Estimates, from a fitted model

For each compound: ML-estimated lattice parameter c [Å]; ML-estimated incompressibility [gigapascals]; ML-estimated thermal conductivity λ [W/mK]; ML-estimated enthalpy of formation from the elements [eV per atom]; ML-estimated characteristic Debye temperature [kelvins]
CeCd₂Si₂ (P4/mmm) is 7.7 75 7.6 -0.40 277
Cs₂MgO₂ (I4/mmm) is 10.3 37.2 1.20 -1.95 209
Sr₃OsPtSe₆ (R3̄c) is 9.2 56 0.78 -1.24 198
YbCd₂Sb₁.₈Pt₀.₂ (P3̄m1) is 8.4 53 1.47 -0.55 183
Zn₀.₁Fe₀.₉Tl₂GeS₄ (I4̄2m) is 7.5 34.4 0.77 -0.52 191
NdSb₂Rh (P4/nmm) is 9.5 93 11.0 -0.93 250
Nd₂W₃Ge₅ (P4/mnc) is 5.6 135 4.52 -0.44 292
TbAs₅Rh (P4/mmm) is 8.0 102 8.7 -0.68 307
Sc2Ni3Sn (P63/mmc) is 6.9 125 18.6 -0.59 369
Ti₃Si₀.₃₁Ge₀.₆₉C₂ (P6₃/mmc) is 19.3 178 32.9 -0.90 730
Sc(Al2Co)4 (I4/mmm) is 7.9 131 22.5 -0.51 576
TbBi2FO4 (P4/mmm) is 8.4 90 1.63 -2.37 302
BiV₀.₀₈P₀.₉₂O₄ (P3₁21) is 8.8 53 1.85 -2.08 322
La₀.₄Gd₀.₁Sr₀.₄₅Ca₀.₀₅FeO₃ (R3̄c) is 14.7 155 4.09 -2.58 480
EuAsS₂C (P4/nmm) is 9.5 30.6 2.25 -0.84 216
CdAgP (P6₃/mmc) is 6.7 78 1.59 -0.11 227
Cr₂W₅O₁₆ (I4/mmm) is 8.6 196 5.5 -2.20 474
LiCdCO3F (P-6c2) is 7.7 69 1.90 -1.95 358
Al₁₀Gd₁₆Au₃ (P6̄2m) is 6.7 60 5.9 -0.55 228
Pr₂Pd₂Ge (P4/mbm) is 4.05 81 8.7 -0.92 214
Ba₂NiO₃F (P4/nmm) is 14.2 84 1.74 -2.60 293
Zr₆BCl₁₂ (R3̄) is 12.9 38.2 1.76 -1.96 252
GdTlV (P6̄2m) is 5.5 69 2.78 -0.26 215
Mn6DyP6 (P6/mmm) is 6.5 121 4.46 -0.70 511